Estimates, from a fitted model

# ML-estimated bulk modulus [GPa]; ML-estimated hardness [gigapascals]; ML-estimated heat of formation [eV/atom]; ML-estimated atomic volume Ω [Å³ per atom]
Te₄Sb₃ is 36.1 0.75 -0.12 32.0
Ce2RhSi8 is 106 7.5 -0.62 17.96
SSe₂ is 13.5 0.54 0.00 26.5
Cd(SiN)2 is 131 12.0 -0.67 13.30
W₂YSr₃O₉ is 138 8.4 -3.0 13.72
BaSSi₂O₈ is 60 4.42 -2.8 13.20
Zn₀.₄₅Ba₂.₅₅MoNbO₈.₅ is 95 5.9 -2.9 14.20
HfZrRh₀.₈S₁.₂Sb₂ is 109 5.1 -1.1 20.9
AuZr₃C is 156 6.9 -0.73 17.87
V₀.₈₂₄₅Ni₀.₁₄₅₅Sb₂ is 94 4.21 -0.17 20.9
Al₂HfY₂O₈ is 178 12.9 -3.8 11.44
MnAsPd is 89 2.93 -0.42 16.09
Sn₄P₀.₅₃Sb₂.₁₂ is 46.4 1.62 -0.10 27.4
Ba5Se4O13 is 49.8 2.62 -2.3 17.53
K₄Si₂₄ is 83 6.4 -0.08 20.0
CoC₅BrO₅ (#62) is 13.7 2.93 -0.67 18.43
Er₂Ge₄P₆C is 64 6.1 -0.48 19.70
Ta₆Zn₇H₄O₂₄ is 141 8.0 -2.4 10.85
LaMn₀.₄₁Ga₀.₅₉O₃ (#62) is 160 9.2 -3.0 12.14
Fe₈HfGeSi₂C₈ is 203 11.7 -0.13 10.14
YFe4Ge12 is 115 6.7 -0.19 15.90
Ca₂C is 51 2.99 -0.19 22.7
Y₀.₄Zr₀.₆ is 63 1.57 -0.09 26.6
GdSc0.01Cu2.99B0.44 is 105 4.29 -0.22 14.96
VTaAg is 173 3.31 0.09 16.29
DyCeCO₅ is 121 6.5 -3.1 12.71
Li2MgH8Se2O12 is 33.1 1.71 -1.4 10.18
Mg₄PdK₂N₄ is 73 5.8 -0.59 15.23
Sr₃B₂O₈ is 73 4.31 -2.8 13.50
SnMn₂C is 118 3.16 -0.10 13.15
Tb₂SeF₄ is 92 4.40 -3.9 15.31
LuSnAu2 is 110 2.22 -0.67 20.2